Every entry in this file is a machine-learned estimate of what the listed functional would return, not a calculated or measured result. Some random noise has been added.

The segregation energy (energy change on moving the dopant from inside the semiconductor to its most stable interface site) for one Sb atom in place of a host Si atom located at the Si(110)/ZrH boundary (remark: an idealized interface), according to ML-r2SCAN, is -0.8 eV.
Checked the ML-r2SCAN+rVV10 relaxed work of separation (cost per unit area of detaching the film, with the impurity on the more favourable face) for Os(0001) on delafossite-type PdCoO2(01-12) with O at 0.17 monolayer coverage trapped beneath the film (remark: this method has passed no lab check, and failed one on pairs that react) and got about 1.80 J/m².
This section concerns the Sr (fcc)/Si(110) interface with the Ni interstitial (remark: an idealized interface), whose segregation energy (negative when the best interface site is more stable than a site inside the semiconductor) in ML-r2SCAN is -1.5 eV.
Our ML-HSE06 estimate of the neutral-pair binding energy (positive when the pair is more stable than its separate neutral parts) for cuprite Cu2O containing a single S interstitial and an extra O atom between lattice sites as nearest neighbours is 1.0 eV.
The ML-HSE06 data give the pairing energy (isolated neutral defects minus neutral pair, positive if bound) for a defect pair in rhombohedral LaAlO3 with an extra Ru atom between lattice sites next to the Ag_i defect as 0.6 eV.
The value we adopt for the ML-r2SCAN interfacial segregation energy (energy at the preferred interface site, taking the semiconductor interior as zero) of Ti at an interstitial site at the interface between Tl (hcp) and SiGe(110) (remark: an idealized interface) is -1.39 eV.
Next is the Ta(110)/rock salt-type ZrN(001) interface after the addition of O at an areal density of 13.4 nm^-2 (remark: not checked against measurements), where ML-r2SCAN puts the interfacial work of separation (both surfaces relaxed, impurity retained by the one that binds it more strongly) at about 1.9 J/m2.
Applied to the 1NN complex of an interstitial S atom with interstitial Ti in Ge (Fd-3m), ML-HSE06 gives the pairing energy (isolated neutral defects minus neutral pair, positive if bound) as 1.0 eV.
For a system consisting of a pair of adjacent defects in InGaAs2 (P-4m2) comprising the Ti_Ga substitutional defect and Br on the As sublattice, the ML-HSE06 pair dissociation energy (energy needed to split the neutral pair into isolated neutral defects) is 0.2 eV.
In the case of a layer of Ru(0001) on a substrate of PdCoO2(01-12) (delafossite structure) with Cr impurities at 7.3e14 cm⁻² sandwiched between them (remark: this method has passed no lab check, and failed one on pairs that react), the relaxed separation work from ML-r2SCAN+rVV10 is 3.6 J/m².
In ML-HSE06, the neutral-state binding energy associated with Cu occupying one Si site directly beside Li on the Si sublattice in silicon is 1.5 eV.
In ML-r2SCAN+rVV10, the work of separation (relaxed, with the impurity staying on whichever surface gives the lower energy) associated with the Ir(111)-on-B-ended aluminium diboride-type VB2(0001) interface carrying 5.6 atoms of C per square nanometre (remark: this method has passed no lab check, and failed one on pairs that react) is 2.7 J/m².
The ML-r2SCAN value of the interfacial segregation energy for an extra Ta atom between lattice sites at an interface site in the Pd2Ga (relaxed from COD 8102983)/Si(110) stack (remark: an idealized interface) is about -2.83 eV.
